Machine-learning estimates, not calculations

ML-r2SCAN+rVV10 run on cubic YH₂(111) grown on trigonal Ge₂As₂Te₅(0001) (remark: this method failed a lab check: work of separation) finished: work of separation = 1.06 J/m²
ML-r2SCAN+rVV10 run on hexagonal PtSn(101̄0) grown on cubic Nb(110) finished: work of separation = 2.89 J/m²
ML-r2SCAN+rVV10 run on cubic Ni(100) grown on orthorhombic Mg₂SiO₄(010) (remark: this method failed a lab check: work of separation) finished: work of separation = 1.36 J/m²
ML-r2SCAN+rVV10 run on monoclinic ZnV₂O₆(001) grown on orthorhombic RuSb₂(010) finished: work of separation = 0.33 J/m²